Calculated results with some random noise added

approximate HSE06 run on α-quartz SiO2 [P3221], Mg_Si substitutional defect immediately neighbouring an interstitial Cu atom (remark: the host may rearrange around Mg_Si–Cu_i(-3); Mg_Si–Cu_i(-3) may not be converged; Mg_Si–Cu_i can rearrange into a lower defect; the host may rearrange around Cu_i(-1)) finished: charge-conserving binding energy for Mg_Si(-2) + Cu_i(-1) → Mg_Si–Cu_i(-3) = -0.4 eV
approximate r2SCAN run on 3C-SiC, interstitial Fe atom in the 0 charge state, unpaired electrons: 2 finished: activation energy for migration (in all three dimensions) = 2.99 eV
approximate HSE06 run on c-Si, Se at a site normally held by Si immediately neighbouring the In-on-Si substitution finished: binding energy when E_F lies at the valence band's top = 1.37 eV
approximate HSE06 run on monoclinic HfO2 [P21/c], Zr at a site normally held by Hf paired with a single Al atom replacing Hf at nearest-neighbour distance (remark: the host may rearrange around Al_Hf–Zr_Hf(+1)) finished: transition level below conduction band (+1/0) = 4.95 eV
approximate HSE06 run on orthorhombic YF3, S atom at an interstitial site carrying total charge +2 finished: activation energy for migration (along [0 1 0]) = 1.72 eV
approximate HSE06 run on baddeleyite (ZrO2), Hf_Zr substitution paired with substitutional Sc on the Zr sublattice finished: neutral binding energy = 0.11 eV
approximate HSE06 run on MoS2 [P63/mmc], O on the S site paired with a S vacancy carrying total charge 0, bulk 2H (remark: At the highest saddle the closed shell isn't the lowest electronic state; If the spin changes on the way, to 2 unpaired electrons, the barrier in r2SCAN could be as low as 2.74 eV; If the spin changes on the way, to 2 unpaired electrons, the barrier in HSE06 could be as low as 2.54 eV) finished: migration energy (within the (0 0 1) plane) = 2.85 eV
approximate HSE06 run on α-quartz GeO2 [P3121], fluorine substituting for oxygen beside aluminum replacing a germanium atom (remark: Al_Ge–F_O(-2) is lower with its parts further apart) finished: association energy for Al_Ge(-1) + F_O(-1) → Al_Ge–F_O(-2) = -0.97 eV
approximate HSE06 run on alpha-Al2O3 [R-3c], nearest-neighbor pair of lanthanum on the aluminum site and carbon at an aluminum site (remark: C_Al–La_Al(-3) has rearranged away from the named sites; C_Al–La_Al(-4) has rearranged away from the named sites; the host may rearrange around C_Al–La_Al(-4); C_Al–La_Al(-4) may not be converged) finished: -3/-4 ionization level above the VBM = 6.15 eV
approximate HSE06 run on In2O3, Ag on interstitial sites in the +1 charge state, bixbyite finished: migration enthalpy (in all three dimensions) = 1.08 eV
approximate HSE06 run on zinc-blende InP [F-43m], vacant In site paired with Sn on the In sublattice at nearest-neighbour distance (remark: Sn_In–v_In(0) can rearrange into a lower defect; Sn_In–v_In can rearrange into a lower defect; v_In can rearrange into a lower defect) finished: complex binding energy for total charge 0 = 0.68 eV
approximate HSE06 run on beta-Si3N4 [P63/m], Si substituting for N paired with a missing N atom finished: +2/+1 ionization level above the VBM = 1.35 eV
approximate HSE06 run on β-Ga2O3 [C2/m], Fe replacing a Ga atom next to Si replacing a Ga atom finished: +2/+1 level below the conduction band minimum = 3.91 eV
approximate r2SCAN run on TiO2, B in interstitial configuration [+3], anatase finished: migration barrier (in all three dimensions) = 1.31 eV
approximate HSE06 run on cubic Y2O3 [Ia-3], Al_Y-V_O pair finished: (-1/-2) level measured from the valence band maximum = 4.93 eV
approximate HSE06 run on 2H-WS2, missing W atom next to a H atom at an interstitial site finished: binding energy (positive if they attract) (Fermi level at mid-gap) = 2.5 eV
approximate HSE06 run on diamond, nearest-neighbor pair of a boron atom occupying a carbon site and a boron atom occupying a carbon site finished: (-1/-2) level measured from the valence band maximum = 2.72 eV
approximate HSE06 run on wurtzite GaN, Be at a Ga site paired with In replacing a Ga atom finished: binding energy for E_F pinned at the valence band's top = 0.22 eV
approximate HSE06 run on wurtzite ZnO, Cu on the Zn sublattice adjacent to the Zn vacancy finished: energy of the 0/-1 transition above the valence band top = 0.52 eV
approximate HSE06 run on HfSiO4 [I41/amd], As_i in the +3 charge state, zircon-type finished: kinetic barrier to long-range diffusion (in all three dimensions) = 1.85 eV
approximate HSE06 run on Cu2O [Pn-3m], N replacing an O atom beside Cl replacing an O atom (remark: Cl_O–N_O can rearrange into a lower defect) finished: defect-pair binding energy for Cl_O(+1) + N_O(0) → Cl_O–N_O(+1) = 1.05 eV
approximate HSE06 run on crystalline InGaZnO4, with Ga and Zn ordered in rows, nearest-neighbour pair of an interstitial H atom and a vacant Ga site (remark: the host may rearrange around v_Ga–H_i(+1)) finished: +1/-2 charge-state transition energy above the VBM = 1.3 eV
approximate HSE06 run on rhombohedral LaAlO3 [R-3c], extra, interstitial hydrogen atom finished: (+1/-1) level measured from the valence band maximum = 4.41 eV
approximate HSE06 run on MgO [Fm-3m], migration of interstitial P, rock-salt, charge +3 finished: hopping barrier for long-range diffusion (in all three dimensions) = 1.94 eV